Rough figures, taken from calculations and perturbed at random

| crystal | space group | case | theory | remark | result |
|---|---|---|---|---|---|
| rhombohedral LaAlO3 | R-3c | Mg on Al's site next to a vacancy of La | approximate HSE06 | - | pairing energy for (Mg_Al–V_La)³⁻ formed from Mg_Al⁻ + V_La²⁻ (energy released on pairing) 0.07 eV |
| wurtzite GaN | - | complex formed by P incorporated on the N sublattice and a Ga interstitial (P_N–Ga_i) | approximate HSE06 | - | pairing energy for E_F at the VBM (energy released on pairing) 0.14 eV |
| tetragonal OSn | - | complex formed by Y incorporated on the Sn sublattice and Y incorporated on the Sn sublattice (Y_Sn–Y_Sn) | approximate HSE06 | - | pairing energy for (Y_Sn–Y_Sn)²⁺ formed from Y_Sn⁺ + Y_Sn⁺ (energy released on pairing) 0.15 eV |
| beta-N4Si3 | - | complex formed by Al incorporated on the Si sublattice and an O interstitial defect (Al_Si–O_i) | approximate HSE06 | the host may rearrange around Al_Si–O_i(-3); the host may rearrange around O_i(-2) | pairing energy for E_F at the CBM (energy released on pairing) -0.88 eV |
| alpha-quartz O2Si | P3221 | complex formed by As incorporated on the Si sublattice and N incorporated on the O sublattice (As_Si–N_O) | approximate HSE06 | - | pairing energy for neutral pair from neutral constituents (energy released on pairing) 3.49 eV |
| HfZrO4 | Pc | Si on Hf's site next to W on Hf's site, an ordered alloy | approximate HSE06 | - | pairing energy for (Si_Hf–W_Hf)⁺ formed from Si_Hf⁰ + W_Hf⁺ (energy released on pairing) 0.73 eV |
| monoclinic HfO2 | P21/c | complex formed by Sn incorporated on the Hf sublattice and a Cu interstitial defect (Sn_Hf–Cu_i) | approximate HSE06 | - | pairing energy for (Sn_Hf–Cu_i)⁺ formed from Sn_Hf⁰ + Cu_i⁺ (energy released on pairing) 0.12 eV |
| wurtzite AlN | P63mc | Ca on Al's site next to Zr on Al's site | approximate HSE06 | - | pairing energy for (Ca_Al–Zr_Al)⁰ formed from Ca_Al⁻ + Zr_Al⁺ (energy released on pairing) 0.43 eV |
| hexagonal La2O3 | P-3m1 | Ge on La's site next to a vacancy of La | approximate HSE06 | the host may rearrange around Ge_La–v_La(-4); Ge_La–v_La(-4) may not be converged; Ge_La–v_La can rearrange into a lower defect | pairing energy for (Ge_La–V_La)⁴⁻ formed from Ge_La⁻ + V_La³⁻ (energy released on pairing) 0.08 eV |
| rutile (O2Ti) | - | complex formed by Al incorporated on the Ti sublattice and a H interstitial defect (Al_Ti–H_i) | approximate HSE06 | sensitive to the host's soft mode | pairing energy for Fermi level at the host's own trapped electron's level (energy released on pairing) -0.04 eV |
| c-In2O3 | - | complex formed by Mo incorporated on the In sublattice and Si incorporated on the In sublattice (Mo_In–Si_In) | approximate HSE06 | - | pairing energy for (Mo_In–Si_In)⁴⁺ formed from Mo_In³⁺ + Si_In⁺ (energy released on pairing) 0.06 eV |
| α-Al2O3 | - | complex formed by Ga incorporated on the Al sublattice and Mg incorporated on the Al sublattice (Ga_Al–Mg_Al) | approximate HSE06 | - | pairing energy for E_F at midgap (energy released on pairing) -0.17 eV |